Calculated results with some random noise added

approximate hybrid DFT (HSE06) gives La on Hf's site next to La on Hf's site in HfO2 (space group Pca21) a complex binding energy (La_Hf× + La_Hf× -> (La_Hf–La_Hf)×, energy released on pairing) of 0.27 eV.
approximate hybrid DFT (HSE06) predicts that Ag on Zn's site next to a vacancy of Zn in wurtzite ZnO (space group P63mc) has a complex binding energy (neutral defects, energy released on pairing) of 0.28 eV.
approximate hybrid DFT (HSE06) predicts that the Ca_Al-La_Al complex in sapphire (Al2O3) has a complex binding energy (p-type limit, E_F = E_v, energy released on pairing) of -0.13 eV.
approximate hybrid DFT (HSE06) gives the La_Ca-H_i complex in α-CaF2 (remark: the host may rearrange around La_Ca–H_i(-2); the host may rearrange around La_Ca(-2); some electrons of La_Ca(-2) may be the host's own; a lower state of La_Ca(-2) may be missing) a complex binding energy (n-type limit, E_F = E_c, energy released on pairing) of -0.32 eV.
approximate hybrid DFT (HSE06) predicts that the Ga_Zn-Li_Zn complex in InGaZnO4 (space group P2/m, #10) (ordered alloy phase) has a complex binding energy (neutral defects, energy released on pairing) of 2.63 eV.
approximate hybrid DFT (HSE06) predicts that the Te_Sb-v_Ga complex in zinc-blende GaSb has a complex binding energy (E_F = E_v + E_g/2, energy released on pairing) of 1.13 eV.
approximate hybrid DFT (HSE06) gives the Ag_Zn-H_i complex in cubic ZnS a complex binding energy (Ag_Zn′ + H_i′ -> (Ag_Zn–H_i)′′, energy released on pairing) of -0.45 eV.
approximate hybrid DFT (HSE06) gives the Al_Zn-Al_Zn complex in ZnTe (space group F-43m, #216) a complex binding energy (Al_Zn• + Al_Zn• -> (Al_Zn–Al_Zn)••, energy released on pairing) of -0.7 eV.
approximate hybrid DFT (HSE06) predicts that the F_N-H_i complex in wurtzite GaN has a complex binding energy (n-type limit, E_F = E_c, energy released on pairing) of 1.38 eV.
approximate hybrid DFT (HSE06) predicts that O on N's site next to Sc on Al's site in wurtzite AlN (space group P63mc) has a complex binding energy (n-type limit, E_F = E_c, energy released on pairing) of 0.57 eV.
approximate hybrid DFT (HSE06) gives the Ti_Si-O_i complex in 4H-SiC a complex binding energy (E_F = E_v + E_g/2, energy released on pairing) of 1.18 eV.
approximate hybrid DFT (HSE06) predicts that the Hf_Si-O_i complex in β-Si3N4 (remark: the host may rearrange around O_i(-2)) has a complex binding energy (Hf_Si× + O_i′′ -> (Hf_Si–O_i)′′, energy released on pairing) of 0.97 eV.